Learned estimates of DFT results for materials that may not exist (not simulated directly)

With ML-HSE, we obtain for a Cr-on-Ga substitution in cubic Ga3AlAs4 in P-43m, cubic (remark: further charges may be stable) a transition level ε(+1/0) measured from the VBM of 0.1 eV.
With ML-r2SCAN+rVV10 with HSE06 band edges, we obtain for a F monovacancy in triclinic SiPF7 in P1, triclinic (remark: further charges may be stable) a transition level ε(+1/0) measured from the VBM of 3.1 eV.
With ML-DD-RSH-CAM, we obtain for a F-on-Se substitution in orthorhombic Sc2Se3 in Fddd, orthorhombic (remark: further charges may be stable) a transition level ε(+1/0) measured from the VBM of 1.7 eV.
With ML-r2SCAN with HSE06 band edges, we obtain for Mg on Ag's site in Ag2CdSnSe4 in I-42m (remark: further charges may be stable) a transition level ε(+1/0) measured from the VBM of 0.7 eV.